Values estimated by a neural network for materials that may not exist (not simulated directly):

an ML model of a dielectric-dependent hybrid+SOC run on BaSn0.25Ti0.75O3/PbSn0.5Ti0.5O3 on LaAl0.75Sc0.25O3(001) (remark: this method failed a lab check) finished: conduction band offset (second layer relative to the first layer) = 0.57 eV
an ML model of a dielectric-dependent hybrid+SOC run on β-Al1.25Ga0.75O3/β-Al0.5In0.25Ga1.25O3, coherently strained to (010)-oriented β-Al0.5In0.5GaO3 (remark: this method failed a lab check) finished: conduction band offset (second layer relative to the first layer) = -0.95 eV
an ML model of a dielectric-dependent hybrid+SOC run on β-Al0.75Ga1.25O3/β-Al0.75In0.25GaO3, coherently strained to (001)-oriented β-Al0.5Ga1.5O3 (remark: this method failed a lab check) finished: conduction band offset (second layer relative to the first layer) = -0.24 eV
an ML model of a dielectric-dependent hybrid+SOC run on PbZr0.25Sn0.75O3/BaSnO3, coherently strained to (001)-oriented BaHf0.25Sn0.75O3 (remark: this method failed a lab check) finished: conduction band offset (second layer relative to the first layer) = -1.54 eV
an ML model of a dielectric-dependent hybrid+SOC run on β-Al1.5Ga0.5O3/β-Ga2O3 on β-Al0.25In0.5Ga1.25O3(010) (remark: this method failed a lab check) finished: conduction band offset (second layer relative to the first layer) = -1.37 eV
an ML model of a dielectric-dependent hybrid+SOC run on AgNbO3/Sr0.5Ca0.5HfO3, coherently strained to (001)-oriented GdScO3 (remark: this method failed a lab check) finished: conduction band offset (second layer relative to the first layer) = 3.02 eV
an ML model of a dielectric-dependent hybrid+SOC run on NaSbO3/Ba0.5Ca0.5Zr0.25Hf0.75O3, coherently strained to (001)-oriented BaHf0.25Ti0.75O3 (remark: this method failed a lab check) finished: conduction band offset (second layer relative to the first layer) = 3.36 eV
an ML model of a dielectric-dependent hybrid+SOC run on K0.5Na0.5TaO3/KTa0.75Nb0.25O3 on NaTaO3(001) (remark: this method failed a lab check) finished: conduction band offset (second layer relative to the first layer) = -0.45 eV
an ML model of a dielectric-dependent hybrid+SOC run on Sr0.5Ca0.5TiO3/BiAlO3, coherently strained to (001)-oriented Ba0.5Sr0.5TiO3 (remark: this method failed a lab check) finished: conduction band offset (second layer relative to the first layer) = -0.38 eV
an ML model of a dielectric-dependent hybrid+SOC run on β-Al0.75Ga1.25O3/β-Al1.25In0.5Ga0.25O3, coherently strained to (001)-oriented β-In0.25Ga1.75O3 (remark: this method failed a lab check) finished: conduction band offset (second layer relative to the first layer) = -0.07 eV
an ML model of a dielectric-dependent hybrid+SOC run on KTaO3/KSbO3, coherently strained to (001)-oriented PbTiO3 (remark: this method failed a lab check) finished: conduction band offset (second layer relative to the first layer) = -2.57 eV
an ML model of a dielectric-dependent hybrid+SOC run on β-Al1.5In0.5O3/β-AlGaO3, coherently strained to (001)-oriented β-In0.5Ga1.5O3 (remark: this method failed a lab check) finished: conduction band offset (second layer relative to the first layer) = -0.07 eV